Surrogate-model predictions

[surrogate HSE06] beta-silicon nitride (P6₃/m), potassium–sodium complex (Kᵢ–Naᵢ): binding energy (positive if they attract) (Fermi level at the valence band's top) = -0.43 eV
[estimated r2SCAN] tetragonal zirconium dioxide (ZrO₂) (P4₂/nmc), diffusion of oxygen-site carbon via oxygen vacancies, tetragonal, 2- charge state: migration barrier = 2.78 eV
[estimated r2SCAN] cubic silicon carbide (SiC) (F-43m), diffusion of silicon-site nitrogen via silicon vacancies, 3C, 2- charge state: migration barrier = 5.36 eV
[surrogate HSE06] aluminum nitride (AlN), germanium–chlorine complex (Ge_Al–Clᵢ) (remark: shallow levels aren't counted): transition level above valence band (+1/0) = 2.61 eV
[ML-predicted r2SCAN] tetragonal hafnium orthosilicate (HfSiO₄) (I4₁/amd), interstitial titanium diffusion, zircon-type, neutral charge state: migration barrier = 0.68 eV
[ML-predicted HSE06] zinc-blende SiGe (F-43m), Sn on Ge's site next to a vacancy of Ge, an ordered alloy (remark: shallow levels aren't counted): transition level above valence band (0/-1) = 0.54 eV
[estimated r2SCAN] cubic zirconium mononitride (ZrN) (Fm-3m), diffusion of nitrogen-site phosphorus via nitrogen vacancies, rock-salt: migration barrier = 4.08 eV
[ML-estimated HSE06] WS2 (P63/mmc), P migration by the interstitial mechanism, bulk 2H, charge -1: migration barrier = 1.04 eV
[surrogate HSE06] La2O3 (P-3m1), Y migration by the interstitial mechanism, hexagonal, charge +3: migration barrier = 1.53 eV
[ML-predicted r2SCAN] monoclinic hafnia (HfO₂) (P2₁/c), interstitial titanium diffusion, monoclinic, 1+ charge state: migration barrier = 2.7 eV
[ML-predicted HSE06] CuAu-I ordered InGaAs2 (P-4m2), C on Ga's site next to Ta on Ga's site, an ordered alloy (remark: shallow levels aren't counted): transition level above valence band (+3/+2) = 0.1 eV
[surrogate HSE06] cubic calcium fluoride (CaF₂) (Fm-3m), carbon–tin complex (C_Ca–Sn_Ca) (remark: shallow levels aren't counted): transition level above valence band (+4/+2) = 4.17 eV
[estimated HSE06] gallium(III) nitride (GaN), potassium–zinc complex (K_Ga–Zn_Ga): binding energy (positive if they attract) (K_Ga(-1) + Zn_Ga(-1) → K_Ga–Zn_Ga(-2)) = 0.03 eV
[ML-r2SCAN] cubic zinc sulphide (ZnS) (F-43m), interstitial zirconium diffusion, zinc-blende, 2+ charge state: migration barrier = 1.24 eV
[estimated HSE06] monoclinic IGZO (InGaZnO₄) (P2/m), silicon–vacancy complex (Si_Ga–V_Ga), ordered arrangement of the alloy atoms: binding energy (positive if they attract) (Si_Ga(+1) + v_Ga(0) → Si_Ga–v_Ga(+1)) = 0.59 eV
[estimated HSE06] 2H-WSe2 (P63/mmc), N on Se's site next to Re on W's site: binding energy (positive if they attract) (between neutral defects) = 1.16 eV
[surrogate HSE06] rutile GeO2 (P42/mnm), Na on Ge's site next to Sc on Ge's site (remark: shallow levels aren't counted): transition level above valence band (+2/+1) = 0.02 eV
[estimated HSE06] germanium (Ge), oxygen–oxygen complex (Oᵢ–Oᵢ): binding energy (positive if they attract) (Fermi level at the valence band's top) = 0.6 eV
[ML-HSE06] BN (F-43m), Cl on N's site next to interstitial Mn: binding energy (positive if they attract) (Cl_N(+1) + Mn_i(0) → Cl_N–Mn_i(+1)) = 1.99 eV
[ML-predicted HSE06] magnesia (MgO), calcium–tin complex (Ca_Mg–Sn_Mg) (remark: shallow levels aren't counted): transition level above valence band (+2/0) = 4.5 eV
[surrogate HSE06] rutile titania (P4₂/mnm), gallium–copper complex (Ga_Ti–Cuᵢ): binding energy (positive if they attract) (Ga_Ti(-1) + Cu_i(+1) → Ga_Ti–Cu_i(0)) = 0.25 eV
[estimated r2SCAN] CdTe (F-43m), Sn migration by the interstitial mechanism, zinc-blende, charge +2: migration barrier = 0.85 eV
[surrogate HSE06] aluminum arsenide (AlAs), germanium–zinc complex (Ge_Al–Zn_Al): binding energy (positive if they attract) (between neutral defects) = 2.45 eV
[surrogate HSE06] bixbyite indium(III) oxide, beryllium–silicon complex (Be_In–Si_In): binding energy (positive if they attract) (Be_In(-1) + Si_In(+1) → Be_In–Si_In(0)) = 0.64 eV